ML-r2SCAN predicts that Cu2Ag3Au3 (Immm) has an interband ε2 (3 eV) of 5.76.
ML-r2SCAN predicts that cubic MgTiAgRh (F-43m, cubic) has an interband ε2 (3 eV) of 15.2.
ML-r2SCAN predicts that tetragonal Ba6AgSn (I4/mmm, tetragonal) has an interband ε2 (3 eV) of 5.81.
ML-r2SCAN predicts that SrCaCr2Co2As4 (Pm) has an interband ε2 (3 eV) of 9.4.
ML-r2SCAN predicts that Ni2VSn (Cmmm) has an interband ε2 (3 eV) of 17.0.
ML-r2SCAN predicts that cubic V6Os7Al16 (Fm-3m, cubic) has an interband ε2 (3 eV) of 11.4.
ML-r2SCAN predicts that monoclinic Ca2RhIn (Cm, monoclinic) has an interband ε2 (3 eV) of 7.17.
ML-r2SCAN gives YPd7Bi2Zn2 (C2/m) an interband ε2 (3 eV) of 12.1.
ML-r2SCAN predicts that cubic ScRuPtCo (F-43m, cubic) has an interband ε2 (3 eV) of 16.3.
ML-r2SCAN gives hexagonal Sc3Tb (P63/mmc, hexagonal) an interband ε2 (3 eV) of 9.9.
ML-r2SCAN gives CrCo2Zn (P4/mmm) an interband ε2 (3 eV) of 21.3.
ML-r2SCAN predicts that YNiPd4 (P-6m2) has an interband ε2 (3 eV) of 11.4.
ML-r2SCAN gives cubic Si6AlP (Pm-3, cubic) an interband ε2 (3 eV) of 17.7.
ML-r2SCAN predicts that rhombohedral Hf2FeIr3 (R-3m, rhombohedral) has an interband ε2 (3 eV) of 20.2.
ML-r2SCAN gives TiRuZn2B (P4/mmm) an interband ε2 (3 eV) of 15.7.
ML-r2SCAN gives NiRh5Ga4 (P4/mmm) an interband ε2 (3 eV) of 14.2.
ML-r2SCAN predicts that La4YSn3 (I4/mcm) has an interband ε2 (3 eV) of 11.7.
ML-r2SCAN predicts that CaMg3Ag2 (C2/m) has an interband ε2 (3 eV) of 4.03.
ML-r2SCAN gives Sc2Co3Al (P63/mmc) an interband ε2 (3 eV) of 13.7.
ML-r2SCAN predicts that V5TiPt6 (Pmma) has an interband ε2 (3 eV) of 21.8.
ML-r2SCAN gives Mg4Y3In4 (Immm) an interband ε2 (3 eV) of 13.8.
ML-r2SCAN predicts that rhombohedral Y3Pt8Mg (R3m, rhombohedral) has an interband ε2 (3 eV) of 14.2.
ML-r2SCAN predicts that tetragonal YTiCo2 (P4/mmm, tetragonal) has an interband ε2 (3 eV) of 19.2.
ML-r2SCAN predicts that hexagonal ScY2 (P63/mmc, hexagonal) has an interband ε2 (3 eV) of 9.5.